Estimates for ideal, clean interfaces

{"formula": "Pm-3m ZrRh3(100) on Fd-3m C(111)", "xc": "ML-predicted r2SCAN+rVV10", "remark": "this method failed a lab check: work of separation", "work of separation per unit area [J/m²]": 5.19}